Estimates, from a fitted model

For each compound: ML-estimated lattice parameter c [ångströms]; ML-estimated melting temperature [kelvins]
Ca₃NbCoO₇ (I4/mmm) is 14.06 1973
La₀.₁₂Gd₀.₈₈ (R-3m) is 11.07 1442
CdMn₂ (I4/mmm) is 6.86 1300
Tb₃Mn₇O₂ (P6₃/mmc) is 11.00 1600
B₃S₄ (P-42₁c) is 7.15 708
DyLuGe (P4/nmm) is 10.11 2132
Sc₀.₃₈Nb₀.₆₂Fe₂ (P6₃/mmc) is 8.50 1700
CeC2Ir3 (P6/mmm) is 5.11 2074
Ba₃CuOs₂O₉ (P6₃/mmc) is 15.11 1665
La₄Ir₃O₁₂ (R-3) is 11.53 1831
BaY2Fe2 (I4/mmm) is 14.00 1057
Rb₃MoCl₆ (P-31c) is 13.68 833
Ta₃Ga (P4/mmm) is 7.28 2149
TmCr2Ge2 (I4/mmm) is 10.90 1630
K2LiFeF6 (R-3m) is 15.58 1015
Rb₃Au₂Br₉ (R-3c) is 12.47 635
TlCuHgGeTe4 (I-4) is 10.28 782
CsMoCl3 (P63mc) is 9.47 729
Ta₂GaCu₃ (P6₃/mmc) is 8.27 1520
EuPGe (P4/nmm) is 8.32 1439
DyCoAg (P-62m) is 4.948 1184
Ir₀.₇Os₀.₃ (P6₃/mmc) is 6.50 2761
Fe₀.₉₄Co₀.₀₆Se (P4/nmm) is 6.36 1211
Cs₃Au₂Cl₉ (R-3c) is 11.53 640
Ag₂ZnGe₀.₈Sn₀.₂Se₄ (I-42m) is 12.12 1072
CsNd3Se8O21 (P-62c) is 10.62 995
Ba3Sb2S8 (P-3m1) is 9.52 1250
EuAl₂Sn₂ (P-3m1) is 8.13 1152
NaTa₀.₇Nb₀.₃O₃ (R3c) is 14.85 1679
BiPr2BrO4 (P4/mmm) is 9.01 1686
NdFeSeO (P6₃mc) is 12.68 1795
Pd1.8Ni0.2Pt3 (I4/mmm) is 8.37 1754